Estimates, from a fitted model

# ML-estimated lattice parameter a [Å]; ML-estimated θ_D [K]; ML-estimated enthalpy of formation ΔH_f [eV/atom]; ML-estimated bulk modulus [GPa]
I4132 Gd3SbI3 11.02 159 -1.4 33.9
Eu1 Os1 P1 (#198) 6.66 253 -0.8 118
Bi2 Lu1 Na1 O5 (#117) 8.44 258 -2.0 53
I4/mmm ErTiNi11 7.45 396 -0.27 177
V0.23Nb1.77SC (#194) 3.366 477 -0.9 202
P63/mmc KVBr3 7.02 164 -1.6 18.7
K1 Nd1 O2 (#141) 3.813 368 -2.9 78
Nb0.75Ta0.25BO4 (#141) 6.49 750 -2.9 277
As6 Ba3 Ca2 O20 Si2 Ti1 (#165) 9.06 363 -2.5 65
I4/m Mn4.92Rb1.44Ti3.08O16 9.03 493 -2.5 116
Gd1 Ir1 Pt1 (#189) 7.28 224 -0.9 175
Br1 C3 Cu1 Mn1 O4 (#198) 8.88 261 -1.0 36.9
Ga1 S8 V4 Zn1 (#216) 10.10 389 -1.1 104
P4/nmm YNaAs2 4.204 266 -1.0 50
Sn1 Zr1 (#123) 3.919 281 -0.67 100
Ce1 Rh2 Sn1 (#225) 6.029 236 -0.9 126